Estimated by a model fitted to DFT

According to surrogate r2SCAN+rVV10, a cubic LaPd3 (100)/cubic Nb (110) junction has a W_sep of 4.3 J m⁻².

According to surrogate r2SCAN+rVV10, a monoclinic NiPS3 (001)/orthorhombic DyCl3 (021) junction has a W_sep of 0.2 J m⁻².

At the surrogate r2SCAN+rVV10 level, a cubic MgO (100)/cubic ScNiBi (110) junction shows a W_sep of 0.8 J m⁻².

According to surrogate r2SCAN+rVV10, a hexagonal Zr (0001)/tetragonal AlInAs2 (112) [zincblende (110)] junction (remark: this method failed a lab check: work of separation) has a W_sep of 2.4 J m⁻².

At the surrogate r2SCAN+rVV10 level, a cubic Ag (100)/TiSi2 (001) (Cmcm) junction shows a W_sep of 2.1 J m⁻².

At the surrogate r2SCAN+rVV10 level, Zr(0001) on Mo2B(101) (CuAl2 structure) (remark: this method has passed no lab check, and failed one on pairs that react) shows a W_sep of 4.7 J m⁻².

According to surrogate r2SCAN+rVV10, a cubic Co2MnGe (110)/orthorhombic V3B4 (001) junction has a W_sep of 4.7 J m⁻².

At the surrogate r2SCAN+rVV10 level, a cubic Pd (110)/rhombohedral BiFeO3 (11-20) junction (remark: this method failed a lab check: work of separation) shows a W_sep of 2 J m⁻².

At the surrogate r2SCAN+rVV10 level, F-43m ScPtSb(100) on P63/mmc MoS2(0001) shows a W_sep of 0.6 J m⁻².

At the surrogate r2SCAN+rVV10 level, a cubic YPt2 (111)/hexagonal Ti3AlC2 (0001) junction shows a W_sep of 4.9 J m⁻².

At the surrogate r2SCAN+rVV10 level, Fd-3m Bi2Ru2O7(110) on Im-3m Fe(110) shows a W_sep of 3.2 J m⁻².

According to surrogate r2SCAN+rVV10, a cubic CoSi2 (110)/trigonal BaSb2O6 (10-12) junction (remark: this method failed a lab check: work of separation) has a W_sep of 1.8 J m⁻².